Surrogate-model predictions

| formula | symmetry | case | functional | remark | result |
|---|---|---|---|---|---|
| alpha-Al2O3 | R-3c | F on O's site next to Nb on Al's site | ML-predicted HSE06 | shallow levels aren't counted | (2+/+) thermodynamic transition level above the valence band edge 4.4 eV |
| h-boron nitride | - | Li_i-Y_B | ML-predicted HSE06 | shallow levels aren't counted | (0/-) thermodynamic transition level above the valence band edge 4.89 eV |
| bixbyite indium(III) oxide | - | Fe_In-Ag_In | ML-predicted HSE06 | shallow levels aren't counted | (2+/+) thermodynamic transition level above the valence band edge 0.11 eV |
| β-silicon nitride | - | Zn_Si-Ti_Si | ML-estimated HSE06 | shallow levels aren't counted | (0/-) thermodynamic transition level above the valence band edge 0.8 eV |
| monoclinic zirconium dioxide | - | P_Zr-Ag_Zr | surrogate HSE06 | shallow levels aren't counted | (-/2-) thermodynamic transition level above the valence band edge 1.81 eV |
| diamond cubic silicon | #227 | H_i-Cu_i | ML-predicted HSE06 | shallow levels aren't counted | (2+/0) thermodynamic transition level above the valence band edge 0.04 eV |
| InGaZnO4 | P2/m | W on Zn's site next to interstitial Be, an ordered alloy | ML-HSE06 | shallow levels aren't counted | (2+/+) thermodynamic transition level above the valence band edge 2.84 eV |
| anatase titania | - | Y_Ti-Ga_Ti | ML-predicted HSE06 | shallow levels aren't counted | (+/0) thermodynamic transition level above the valence band edge 0.73 eV |